None of the values below was calculated or measured; each is a machine-learned estimate of what the named method would yield. Some random noise has been added.

For reference, the estimated HSE06 sequential binding energy (energy with which the preformed neutral cluster holds one further neutral interstitial) for Ge containing Ru at an interstitial site attached to a vacancy with one P on neighbouring lattice sites is 4.01 eV.
Here the segregation energy (best interface site versus semiconductor bulk, negative values favour pile-up) for Zn at an interstitial site at the interface of Mo3P on Si(111) (remark: an idealized interface) is given by estimated r2SCAN as about -1.94 eV.
For a system consisting of an interface holding H at 1/3 monolayer coverage between Au(001) and B-ended NbB2(0001) (aluminium diboride structure) (remark: this method has passed no lab check, and failed one on pairs that react), the estimated r2SCAN+rVV10 impurity-modified work of separation is 2.1 J/m².
What does estimated r2SCAN give for the segregation energy (minimum dopant energy over interface sites minus its energy within the semiconductor) of Ti at an interstitial site at the amorphous AlO1.29N0.14/Si(001) interface (remark: an idealized interface; a learned potential made the glass)? -0.3 eV.
Note on a single Zn atom replacing W immediately neighbouring the Ag interstitial in bulk 2H-WSe2: association energy (energy released on pairing, with all species neutral) with estimated HSE06 is about 1.6 eV.
